- amorphous tin gallium lanthanum oxide (Sn0.63Ga0.22La0.15O1.815): ML-r²SCAN+rVV10 (remark: a learned potential made the glass) energy of formation -2.08 eV atom⁻¹
- a-N-Ga-Te-H (28 at.% Ga, 26 at.% Te and 18 at.% H, balance N, 2.019 g/cm3): ML-r²SCAN+rVV10 (remark: a learned potential made the glass) energy of formation -0.31 eV atom⁻¹
- amorphous Ti51B42As7 oxide: ML-r²SCAN+rVV10 (remark: a learned potential made the glass) energy of formation -2.83 eV atom⁻¹
- amorphous Co53Sc35B5Si7: ML-r²SCAN (remark: a learned potential made the glass) energy of formation -0.20 eV atom⁻¹
- a-Si-Au-Co (31 at.% Au and 24 at.% Co, balance Si): ML-r²SCAN (remark: a learned potential made the glass) energy of formation -0.05 eV atom⁻¹
- amorphous boron aluminum hafnium germanium oxide (B0.42Al0.38Hf0.17Ge0.03O1.6): ML-r²SCAN+rVV10 (remark: a learned potential made the glass) energy of formation -2.99 eV atom⁻¹
- a-Sb-S (31 at.% S, balance Sb): ML-r²SCAN+rVV10 (remark: a learned potential made the glass) energy of formation -0.02 eV atom⁻¹
- amorphous B83C12H5 at 2.239 g/cm³: ML-r²SCAN+rVV10 (remark: a learned potential made the glass) energy of formation 0.24 eV atom⁻¹
- amorphous Si48Y27B25 oxynitride with 20% N: ML-r²SCAN+rVV10 (remark: a learned potential made the glass) energy of formation -2.72 eV atom⁻¹
- amorphous silicon aluminum boron oxide (Si0.84Al0.09B0.07O1.92): ML-r²SCAN+rVV10 (remark: a learned potential made the glass) energy of formation -2.95 eV atom⁻¹
- amorphous Si71Fe24Nb5 oxide: ML-r²SCAN+rVV10 (remark: a learned potential made the glass) energy of formation -2.81 eV atom⁻¹
- amorphous Si66P18Al9Li7 oxide: ML-r²SCAN+rVV10 (remark: a learned potential made the glass) energy of formation -2.84 eV atom⁻¹
- amorphous Zr70Fe30 oxide: ML-r²SCAN+rVV10 (remark: a learned potential made the glass) energy of formation -3.30 eV atom⁻¹
- amorphous Co39W41Ta10B10: ML-r²SCAN (remark: a learned potential made the glass) energy of formation 0.18 eV atom⁻¹
- amorphous Fe49B25P14Ga12: ML-r²SCAN (remark: a learned potential made the glass) energy of formation -0.02 eV atom⁻¹
- a-SnWZnOx (Sn:W:Zn = 46:39:15): ML-r²SCAN+rVV10 (remark: a learned potential made the glass) energy of formation -1.94 eV atom⁻¹